Surrogate-model predictions

surrogate r2SCAN+rVV10 predicts that cubic ScPdSb (110) deposited on cubic C (111) has an interfacial work of separation of 3.6 J m-2. surrogate r2SCAN+rVV10 gives hexagonal Y5Ge3 (10-10) deposited on hexagonal Ti (0001) an interfacial work of separation of 3.12 J m-2.